Neural-network predictions for real and hypothetical materials (not calculations)

ML-HSE06 + SOC gives the interface of In0.9375Al0.0625As0.5P0.5 with In0.375Al0.625As0.5P0.5, pseudomorphic on InP(001) (remark: this method failed a lab check) a conduction band offset E_c(In0.375Al0.625As0.5P0.5) − E_c(In0.9375Al0.0625As0.5P0.5) of 0.55 eV. ML-HSE06 + SOC predicts that InAs0.75Sb0.25/In0.125Al0.625Ga0.25As0.4375Sb0.5625 on GaSb(001) (remark: this method failed a lab check) has a conduction band offset E_c(In0.125Al0.625Ga0.25As0.4375Sb0.5625) − E_c(InAs0.75Sb0.25) of 1.04 eV. ML-HSE06 + SOC predicts that the interface of In0.5625Ga0.4375As with In0.25Al0.75P, pseudomorphic on In0.0625Al0.9375P(001) (remark: this method failed a lab check) has a conduction band offset E_c(In0.25Al0.75P) − E_c(In0.5625Ga0.4375As) of 0.21 eV. ML-HSE06 + SOC gives the interface of In0.6875Al0.3125As with In0.75Al0.25P, pseudomorphic on In0.75Al0.25As(001) (remark: this method failed a lab check) a conduction band offset E_c(In0.75Al0.25P) − E_c(In0.6875Al0.3125As) of 0.37 eV. ML-HSE06 + SOC gives the interface of In0.6875Ga0.3125As with Al0.5625Ga0.4375As0.4375Sb0.5625, pseudomorphic on InP(001) (remark: this method failed a lab check) a conduction band offset E_c(Al0.5625Ga0.4375As0.4375Sb0.5625) − E_c(In0.6875Ga0.3125As) of 1.14 eV. ML-HSE06 + SOC predicts that In0.4375Al0.5Ga0.0625As0.75Sb0.25/In0.125Ga0.875As0.1875Sb0.8125 on InP(001) (remark: this method failed a lab check) has a conduction band offset E_c(In0.125Ga0.875As0.1875Sb0.8125) − E_c(In0.4375Al0.5Ga0.0625As0.75Sb0.25) of 0.06 eV. ML-HSE06 + SOC gives GaAs/GaAs0.1875P0.8125 on GaP0.875Sb0.125(110) (remark: this method failed a lab check) a conduction band offset E_c(GaAs0.1875P0.8125) − E_c(GaAs) of 0.19 eV. ML-HSE06 + SOC gives In0.0625Al0.9375N/Al0.5625Ga0.4375N on Al0.5625Ga0.4375N(0001) (remark: this method failed a lab check) a conduction band offset E_c(Al0.5625Ga0.4375N) − E_c(In0.0625Al0.9375N) of -0.30 eV. ML-HSE06 + SOC gives the interface of In0.5Ga0.5As0.9375P0.0625 with InAs0.3125P0.6875, pseudomorphic on InP(001) (remark: this method failed a lab check) a conduction band offset E_c(InAs0.3125P0.6875) − E_c(In0.5Ga0.5As0.9375P0.0625) of 0.12 eV. ML-HSE06 + SOC predicts that In0.75Ga0.25As0.5P0.5/Al0.6875Ga0.3125As0.125Sb0.875 on InP(001) (remark: this method failed a lab check) has a conduction band offset E_c(Al0.6875Ga0.3125As0.125Sb0.875) − E_c(In0.75Ga0.25As0.5P0.5) of 0.80 eV. ML-HSE06 + SOC predicts that the interface of In0.375Ga0.625As with Al0.9375Ga0.0625As0.875P0.125, pseudomorphic on GaAs(001) (remark: this method failed a lab check) has a conduction band offset E_c(Al0.9375Ga0.0625As0.875P0.125) − E_c(In0.375Ga0.625As) of 0.42 eV. ML-HSE06 + SOC gives In0.125Ga0.875N/In0.3125Ga0.6875N on Al0.1875Ga0.8125N(0001) (remark: this method failed a lab check) a conduction band offset E_c(In0.3125Ga0.6875N) − E_c(In0.125Ga0.875N) of -0.48 eV. ML-HSE06 + SOC gives the interface of Si0.03125Ge0.96875 with Si0.8125Ge0.1875, pseudomorphic on Ge(001) (remark: this method failed a lab check) a conduction band offset E_c(Si0.8125Ge0.1875) − E_c(Si0.03125Ge0.96875) of -0.64 eV. ML-HSE06 + SOC gives the interface of GaAs with GaSb, pseudomorphic on InP(001) (remark: this method failed a lab check) a conduction band offset E_c(GaSb) − E_c(GaAs) of 0.65 eV. ML-HSE06 + SOC predicts that the interface of InAs0.8125Sb0.1875 with CdSe, pseudomorphic on InP(001) (remark: this method failed a lab check) has a conduction band offset E_c(CdSe) − E_c(InAs0.8125Sb0.1875) of 0.11 eV. ML-HSE06 + SOC predicts that the interface of In0.375Al0.625As0.4375Sb0.5625 with CdSe, pseudomorphic on Al0.9375Ga0.0625As(001) (remark: this method failed a lab check) has a conduction band offset E_c(CdSe) − E_c(In0.375Al0.625As0.4375Sb0.5625) of -0.84 eV. ML-HSE06 + SOC gives In0.4375Ga0.5625As0.875P0.125/AlAs on GaAs(001) (remark: this method failed a lab check) a conduction band offset E_c(AlAs) − E_c(In0.4375Ga0.5625As0.875P0.125) of 0.38 eV. ML-HSE06 + SOC gives Al0.125Ga0.875As0.5P0.5/GaAs0.9375P0.0625 on GaAs(001) (remark: this method failed a lab check) a conduction band offset E_c(GaAs0.9375P0.0625) − E_c(Al0.125Ga0.875As0.5P0.5) of -0.23 eV. ML-HSE06 + SOC gives In0.1875Ga0.8125As0.0625Sb0.9375/In0.375Al0.625As0.6875P0.3125 on GaSb(001) (remark: this method failed a lab check) a conduction band offset E_c(In0.375Al0.625As0.6875P0.3125) − E_c(In0.1875Ga0.8125As0.0625Sb0.9375) of 0.10 eV. ML-HSE06 + SOC predicts that Al0.875Ga0.125As0.8125P0.1875/Zn0.875Mg0.125Se0.625Te0.375 on Al0.875Ga0.125As(001) (remark: this method failed a lab check) has a conduction band offset E_c(Zn0.875Mg0.125Se0.625Te0.375) − E_c(Al0.875Ga0.125As0.8125P0.1875) of 0.09 eV. ML-HSE06 + SOC gives the interface of Al0.0625Ga0.9375As0.4375Sb0.5625 with InP0.375Sb0.625, pseudomorphic on InP(001) (remark: this method failed a lab check) a conduction band offset E_c(InP0.375Sb0.625) − E_c(Al0.0625Ga0.9375As0.4375Sb0.5625) of -0.22 eV. ML-HSE06 + SOC gives the interface of Si0.8125Ge0.1875 with Si0.90625Sn0.09375, pseudomorphic on Si0.5Ge0.5(001) (remark: this method failed a lab check) a conduction band offset E_c(Si0.90625Sn0.09375) − E_c(Si0.8125Ge0.1875) of 0.07 eV. ML-HSE06 + SOC predicts that the interface of In0.8125Ga0.1875As with Al0.125Ga0.875As, pseudomorphic on GaAs(001) (remark: this method failed a lab check) has a conduction band offset E_c(Al0.125Ga0.875As) − E_c(In0.8125Ga0.1875As) of 0.63 eV. ML-HSE06 + SOC gives the interface of GaAs0.125P0.875 with Ge, pseudomorphic on Ge0.9Sn0.1(110) (remark: this method failed a lab check) a conduction band offset E_c(Ge) − E_c(GaAs0.125P0.875) of -0.17 eV. ML-HSE06 + SOC predicts that the interface of Si with Hg0.0625Zn0.1875Cd0.75S, pseudomorphic on GaAs(001) (remark: this method failed a lab check) has a conduction band offset E_c(Hg0.0625Zn0.1875Cd0.75S) − E_c(Si) of -0.05 eV. ML-HSE06 + SOC gives In0.875Ga0.125As/AlSb on In0.125Al0.875Sb(001) (remark: this method failed a lab check) a conduction band offset E_c(AlSb) − E_c(In0.875Ga0.125As) of 1.47 eV. ML-HSE06 + SOC predicts that Al0.5625Ga0.4375P/Al0.875Ga0.125P on GaAs(110) (remark: this method failed a lab check) has a conduction band offset E_c(Al0.875Ga0.125P) − E_c(Al0.5625Ga0.4375P) of -0.15 eV. ML-HSE06 + SOC predicts that the interface of GaAs0.6875P0.3125 with Zn0.875Cd0.125S0.5Se0.375Te0.125, pseudomorphic on GaAs(001) (remark: this method failed a lab check) has a conduction band offset E_c(Zn0.875Cd0.125S0.5Se0.375Te0.125) − E_c(GaAs0.6875P0.3125) of -0.10 eV. ML-HSE06 + SOC predicts that the interface of Ge0.9375Sn0.0625 with GaAs, pseudomorphic on Al0.5625Ga0.4375Sb(001) (remark: this method failed a lab check) has a conduction band offset E_c(GaAs) − E_c(Ge0.9375Sn0.0625) of 0.17 eV. ML-HSE06 + SOC predicts that AlAs0.125Sb0.875/In0.4375Ga0.5625As0.25P0.75 on InAs(001) (remark: this method failed a lab check) has a conduction band offset E_c(In0.4375Ga0.5625As0.25P0.75) − E_c(AlAs0.125Sb0.875) of -0.91 eV. ML-HSE06 + SOC predicts that the interface of In0.875Al0.125As with Hg0.4375Cd0.5625S0.6875Te0.3125, pseudomorphic on ZnTe(001) (remark: this method failed a lab check) has a conduction band offset E_c(Hg0.4375Cd0.5625S0.6875Te0.3125) − E_c(In0.875Al0.125As) of -0.15 eV. ML-HSE06 + SOC gives the interface of In0.625Ga0.375As with InP0.5625Sb0.4375, pseudomorphic on InAs(001) (remark: this method failed a lab check) a conduction band offset E_c(InP0.5625Sb0.4375) − E_c(In0.625Ga0.375As) of 0.45 eV.